Approximate values from a learned model for known or invented materials:

Crystal & Space group & Case & Theory & Remark & Result \\
\hline
Cs3 F28 Rb9 Zr4 & P-1 & - & ML-DFT-r2SCAN & without LO-TO splitting & highest Γ-point phonon frequency 557 1/cm \\
Au3 In1 Nd4 O12 & Pnma & - & ML-HSE06, on the structure from r2SCAN & - & ion-clamped dielectric constant from the HSE06 hybrid functional 4.86 \\
Al1 Au4 In1 & F-43m & one gold and one indium atom with their lattice sites swapped, charge: 0 & ML-DFT-r2SCAN & - & antisite pair formation energy (nearby sites) 0.47 eV \\
melt-quenched amorphous Si0.76Bi0.24O1.88 & - & - & ML-r2SCAN+rVV10 & a learned potential made the glass & formation energy -2.64 eV/atom \\
hydrogen in silver at 800 K & - & - & ML-DFT-r2SCAN & - & segregation free energy at grain boundaries (ΔF_seg) 0.01 eV \\
K2 O6 Pb1 Ti2 & I4/mmm & - & ML-r2SCAN+rVV10 & - & mh 1.12 m0 \\
Y2RhPdLi & P21/m & - & ML-DFT-r2SCAN & - & ωp 3.15 eV \\
In3 S4 Ta2(10-17) slab & R-3m & - & ML-DFT-r2SCAN & - & work function φ 4.16 eV \\